Surrogate-model predictions

Ga2O3 (C2/m), He migration by the interstitial mechanism, β-phase, charge +2; ML-estimated r2SCAN; hopping barrier for long-range diffusion 0.77 eV
W, F_W bound to a nearest-neighbour W vacancy, bcc; estimated r2SCAN; long-range migration barrier 1.61 eV